Estimates for ideal, clean interfaces

MAX-phase V2GaC(10-10) on top of tetragonal SrNb4O6(001) | surrogate r2SCAN+rVV10 | work of separation: 0.8 J/m²